# Neural-network predictions for real and hypothetical materials (not first-principles results)

[ML-r2SCAN+rVV10] amorphous Al0.54Y0.3Hf0.16Ox (remark: a learned potential made the glass): formation energy E_f = -3.52 eV/atom
[ML-r²SCAN] La5Sc2Mg (I4mm), neutral magnesium-site vacancy, Mg-rich: formation energy E_f = 1.23 eV
[ML-r²SCAN] crystalline Ti3YN4 on amorphous HfO2 (remark: a learned potential made the glass; this method failed a lab check): effective work function = 3.54 eV
[ML-r2SCAN+rVV10 with HSE06 band edges] cubic ErNiSb(110) on top of chalcopyrite-type CuPN2(100) (remark: 4f levels left out): valence-band offset (film minus the substrate) = 1.10 eV
[ML-r²SCAN] Cu4Au3Ga (C2/m): formation energy = -0.06 eV/atom
[ML-r²SCAN] C6H6N4S4 (C2), (001) surface, from the bulk band edges: E_vac − E_VBM = 5.65 eV
[ML-HSE] Cr3Fe6Co2O16 (C2/c): estimated band gap Eg = 2.19 eV
[ML-HSE] Ba2LaPaO6 (Fm-3m): clamped-ion dielectric permittivity ε(∞) = 3.77
[ML-r2SCAN+rVV10 with HSE06 band edges] cubic ZnS(110) on top of palmierite-type Sr3V2O8(0001): valence-band offset (film minus the substrate) = 1.29 eV
[ML-r²SCAN] Pd (Fm-3m), dilute Ga solute: solution energy relative to the elemental solute = -2.02 eV
[ML-r²SCAN] GeRe2O6 (P4_2/mnm), (100) surface: E_vac − E_VBM = 5.99 eV
[ML-r2SCAN with HSE06 band edges] Ag2HgSiS4 (Pmn2_1), mercury-site vacancy (remark: further charges may be stable): ε(0/-) − Ev = 0.25 eV
[ML-r²SCAN] Pd6AuSb2 (C2/m): incompressibility = 150 GPa
[ML-r2SCAN+rVV10] CoSi(001)/Cu3Au(111) interface (remark: this method failed a lab check): reversible work per unit area to separate the interface into two free surfaces = 2.92 J m-2
[ML-HSE] LaPr2AlN4 (Ima2): clamped-ion dielectric permittivity ε(∞) = 7.15
[ML-r²SCAN] amorphous Pb0.57Te0.34La0.09Ox (remark: a learned potential made the glass): static relative permittivity = 18.8
[ML-r2SCAN+rVV10 with HSE06 band edges] hexagonal Mn5Ge3(0001) contact to trigonal Ge2Sb2Te5(0001) (remark: this method failed a lab check): Schottky barrier to the conduction band = 0.01 eV
[ML-r²SCAN] Sr2La6Cu3Ge3 (Ima2): formation energy = -0.47 eV/atom
[ML-HSE] Sr8La8BiTe24Au7 (P2_1/m): clamped-ion dielectric permittivity ε(∞) = 8.9
[ML-r2SCAN+rVV10 with HSE06 band edges] Fm-3m Co2MnSi(110) on Pmc21 ScAlN2(010) [wurtzite (10-10)] (remark: this method failed a lab check): Schottky barrier to the conduction band = 2.18 eV
[ML-r²SCAN] Ba2Ra3Al20Ir5 (Pmma), (011) surface: electron work function = 3.17 eV
[an ML model of a learned potential] amorphous Nb–Ge–Te–Se–S (7 at.% Nb, 5 at.% Ge, 29 at.% Te, 51 at.% Se and 8 at.% S): density (d) = 4.59 g/cm³
[ML-r2SCAN on a learned potential's paths] titanium silicon carbide (P6_3/mmc), diffusion of interstitial titanium, path: the easiest: migration energy = 1.49 eV
[ML-HSE06 + spin-orbit coupling] InxGa1−xSb (x = 0.3125)/GaP1−xSbx (x = 0.75) heterostructure, strained to InAs (001) (remark: this method failed a lab check): valence-band offset (first layer minus the second layer) = 0.18 eV